# Approximate values from a learned model for materials that may not exist (not calculations)

ML-HSE06 run on Li2Be13Te14 (space group R3m) finished: predicted band gap = 2.1 eV
ML-r²SCAN run on rhombohedral Ti2BS2 (space group R-3m), (01-18) slab finished: γ_surf = 0.7 J m⁻²
ML-r2SCAN+rVV10 with HSE06 band edges run on Fm-3m CaO(100) on Pcca BiGaO3(100), fit 2 finished: valence-band edge of CaO above that of BiGaO3 = -0.1 eV
ML-r2SCAN+U run on monoclinic Ru2FeV4RbO13 (space group C2/m) finished: incompressibility = 98 GPa
ML-r2SCAN+rVV10 run on Al(111) on NbN(110) (rock salt structure) (remark: this method failed a lab check) finished: work of separation W_sep = 2.9 J m⁻²
ML-r²SCAN run on Ga10Bi4Sb3P11 (space group P-42m) finished: predicted band gap = 0.2 eV
ML-r²SCAN run on tetragonal MoCaO4 (space group I41/a), (001) slab finished: ionisation energy = 7.8 eV
ML-r²SCAN run on ScTmN2 (space group P-3m1), neutral N vacancy, N-rich finished: formation energy E_f = 3.3 eV
ML-PBE0 run on cubic TaTlCs2O4 (space group Pm-3n) (remark: without LO-TO splitting) finished: maximum zone-center phonon frequency (no LO-TO splitting) = 870 cm-1
ML-r2SCAN+U run on MgBi4S8 (space group R-3m) finished: E_form = -0.5 eV/atom
ML-r2SCAN+rVV10 run on B0.71Ca0.29O1.355 glass (remark: a learned potential made the glass) finished: Young's modulus of elasticity = 59 GPa
ML-r2SCAN+rVV10 with HSE06 band edges run on monolayer WSe2 on RuO2(110) (remark: this method failed a lab check) finished: electron barrier height = 1.6 eV
ML-GGA-PBEsol run on UOs2Zn2 (space group I4/mmm) finished: incompressibility = 179 GPa
ML-r²SCAN run on tetragonal Sn4Au3IrLa2 (space group P-4m2) finished: Drude plasma frequency = 4.1 eV
ML-r²SCAN run on hexagonal DyLu3 (space group P63/mmc) finished: incompressibility = 46 GPa
ML-r2SCAN with HSE06 band edges run on ScNiSi on InP(100) (remark: this method failed a lab check) finished: electron barrier height = 0.2 eV
ML-r²SCAN run on C6H6BrN5 (space group P21) finished: direction-averaged phonon thermal conductivity of the isotopically pure crystal at 300 K from the Boltzmann transport equation with r2SCAN = 1.2 W/(m·K)
ML-r2SCAN+rVV10 run on triclinic C12H20F2ORuS (space group P-1) finished: effective mass of holes = 23 m_0
ML-HSE06+SOC run on In0.0625Al0.3125Ga0.625As0.25P0.75/GaSb heterojunction, coherently strained to (001)-oriented GaSb (remark: this method failed a lab check) finished: conduction-band edge of GaSb above that of In0.0625Al0.3125Ga0.625As0.25P0.75 = 0.4 eV
ML-r2SCAN+rVV10 with HSE06 band edges run on triclinic Nb2Se9 (space group P-1), Br_Se, in the growth regime where the defect forms most readily (remark: further charges may be stable) finished: formation energy (EF = Eg/2) = 0.6 eV
an ML model of a dielectric-dependent hybrid+SOC run on NaNbO3/Pb0.5Ba0.5SnO3 heterojunction, coherently strained to (001)-oriented SrTiO3 (remark: this method failed a lab check) finished: valence-band edge of NaNbO3 above that of Ba0.5Pb0.5SnO3 = -0.4 eV
ML-r²SCAN run on Pd on H-terminated diamond(110) finished: γ_int = 0.7 J m⁻²
ML-r2SCAN+rVV10 run on Ba2LaAlSe5 (space group Cmc21) finished: effective mass of holes = 1.3 m_0
ML-r²SCAN run on Mg0.32Ta0.1Si0.18B0.4 glass (remark: a learned potential made the glass; the modulus is about 15% above a fully relaxed glass's) finished: Young's modulus of elasticity = 118 GPa
ML-r²SCAN run on hexagonal AlRu3Sc4 (space group P63/mmc) finished: E_form = -0.6 eV/atom
ML-HSE06 run on triclinic Ir2W6Sr7NaO24 (space group P1) finished: E_form = -2.3 eV/atom
ML-r2SCAN+rVV10 run on orthorhombic SrNbO3(010)/cubic Lu2O3(100) stack (remark: this method failed a lab check) finished: work of separation W_sep = 2.0 J m⁻²
ML-r2SCAN+rVV10 run on bilayer of Hf2PtSe6 (remark: this method failed a lab check) finished: ideal work of separation = 0.31 J m⁻²
ML-r²SCAN run on Ag, dilute solid solution of nickel finished: solution energy relative to the elemental solute = 0.9 eV
ML-r²SCAN run on La4Bi2PS (space group Imma) finished: intrinsic resistivity at 300 K = 44 micro-ohm cm
ML-HSE06+SOC run on InAs/Zn0.3125Mg0.6875Te on InP(001) (remark: this method failed a lab check) finished: valence-band edge of InAs above that of Zn0.3125Mg0.6875Te = 0.4 eV
ML-r2SCAN+rVV10 with HSE06 band edges run on orthorhombic Cd2HgTe2Se (space group Cmc21), Li_Cd (remark: further charges may be stable) finished: acceptor ionization energy (0/-1) = 0.0 eV